Estimates, from a fitted model

Columns: ML-estimated bulk modulus [GPa]; ML-estimated volume per atom [Å^3]; ML-estimated melting temperature T_m [K]; ML-estimated thermal conductivity [W/mK]; ML-estimated highest phonon frequency [cm⁻¹]
ReCoNiFe: 230 12.0 1609 27 264
HfSn2H12: 16 11.6 434 2.2 2135
Fe0.9Mn0.1: 140 12.0 1632 36 311
ErAlO3: 210 10.1 2190 6.7 729
La9Se8: 74 28 2244 20 177
HgS0.1Se0.9: 56 27 979 0.66 238
Cu4N: 120 12.8 1229 3.4 605
Mn2O6Ti: 200 9.8 1798 8 766
Ba0.97Mg0.03O: 75 21 2100 1.6 202
MoMn2S5: 42 21 1326 2.7 449
hexagonal Zr2AsC (P63/mmc): 170 16.3 2705 19 527
NiO2: 75 9.8 1279 61 653
SnGeO4 (I41/a): 230 10.5 1646 21 835
SMoO4: 27 14.4 681 3.2 1062
Mo3NZn2: 230 13.1 1636 9 588
As2TeSe0.08O5.92: 40 14.2 830 2.0 888